Estimates for ideal, clean interfaces

monoclinic Ni3Sn4(100)/fcc Ag(110); surrogate r2SCAN+rVV10; work of separation: 2.26 J/m²
Pm-3m CsAu(110) on Ia-3 Mg3P2(110); surrogate r2SCAN+rVV10; work of separation: 0.74 J/m²
cubic Mo3Ge(100)/HfO2(001) [Pbca]; surrogate r2SCAN+rVV10 (remark: this method failed a lab check: work of separation); work of separation: 2.26 J/m²
β-Mo2N(100)/cubic RbAu(100); surrogate r2SCAN+rVV10 (remark: this method failed a lab check: work of separation); work of separation: 1.25 J/m²
rhombohedral AlF3(11-20)/cubic GeTe(100); surrogate r2SCAN+rVV10; work of separation: 0.23 J/m²
rhombohedral Ba2NF(0001)/cubic CdF2(111); surrogate r2SCAN+rVV10; work of separation: 1.34 J/m²
Cmcm TiSi2(010) on Pm-3m VTc(111); surrogate r2SCAN+rVV10; work of separation: 5.32 J/m²
cubic NiAl(110)/monoclinic TiO(201); surrogate r2SCAN+rVV10; work of separation: 2.32 J/m²
I4/mmm Ba2ZrO4(001) on I41/amd LuVO4(110); surrogate r2SCAN+rVV10; work of separation: 0.58 J/m²
Heusler Co2MnGe(100)/spinel ZnCr2O4(100); surrogate r2SCAN+rVV10 (remark: this method failed a lab check: work of separation); work of separation: 2.8 J/m²
Fd-3m ScNi2(100) on Im-3m Nb(110); surrogate r2SCAN+rVV10; work of separation: 3.96 J/m²
GaSe(0001) [P63/mmc]/rhombohedral AgScO2(01-12); surrogate r2SCAN+rVV10; work of separation: 0.4 J/m²
cubic Ta3Al2C(100)/MoSi2-type TaNi2(001); surrogate r2SCAN+rVV10; work of separation: 5.28 J/m²
I41/a BaWO4(001) on Fm-3m KH(100); surrogate r2SCAN+rVV10; work of separation: 0.44 J/m²
hexagonal Hf5Si3(10-11)/perovskite YScO3(001); surrogate r2SCAN+rVV10 (remark: this method failed a lab check: work of separation); work of separation: 1.75 J/m²
tetragonal TaP(101)/α-MoB(001); surrogate r2SCAN+rVV10; work of separation: 3.68 J/m²
hexagonal YB2(11-20)/cubic Ir(100); surrogate r2SCAN+rVV10; work of separation: 4.66 J/m²
hexagonal MoC(11-20)/hexagonal Nb2GaC(0001); surrogate r2SCAN+rVV10; work of separation: 5.04 J/m²
P63/mmc Na3Sb(0001) on P6322 BaAl2O4(0001); surrogate r2SCAN+rVV10; work of separation: 1.84 J/m²
tetragonal Ti5Si4(100)/tetragonal CoGa3(100); surrogate r2SCAN+rVV10; work of separation: 3.43 J/m²
cubic MgSe2(100)/tetragonal SrHCl(001); surrogate r2SCAN+rVV10; work of separation: 0.22 J/m²
tetragonal CoPt(101)/pyrite-type PdSb2(111); surrogate r2SCAN+rVV10; work of separation: 2.48 J/m²
cubic PbS(110)/hexagonal CaIn2P2(10-10); surrogate r2SCAN+rVV10; work of separation: 0.51 J/m²
L21 Co2FeAl(110)/tetragonal CuAu(001); surrogate r2SCAN+rVV10; work of separation: 3.66 J/m²
D022 NbGa3(112)/cubic SrTe(100); surrogate r2SCAN+rVV10 (remark: this method failed a lab check: work of separation); work of separation: 0.84 J/m²
Pm-3m YPd3(100) on Fm-3m SrCl2(110); surrogate r2SCAN+rVV10 (remark: this method failed a lab check: work of separation); work of separation: 0.8 J/m²
TaN(10-11) [P-62m]/orthorhombic Ca2SiO4(010); surrogate r2SCAN+rVV10 (remark: this method failed a lab check: work of separation); work of separation: 1.78 J/m²
K(110) deposited on Al-ended V2AlC(0001); surrogate r2SCAN+rVV10 (remark: this method has passed no lab check, and failed one on pairs that react); work of separation: 0.84 J/m²
rhombohedral Bi(0001)/β′-TaRu(101); surrogate r2SCAN+rVV10; work of separation: 1.75 J/m²
hexagonal Mg(0001)/hexagonal Co(0001); surrogate r2SCAN+rVV10; work of separation: 2.57 J/m²
rhombohedral B(11-20)/orthorhombic Ca2SiO4(100); surrogate r2SCAN+rVV10; work of separation: 2.92 J/m²
trigonal Ti2O(01-11)/olivine-type BeAl2O4(100); surrogate r2SCAN+rVV10 (remark: this method failed a lab check: work of separation); work of separation: 2.3 J/m²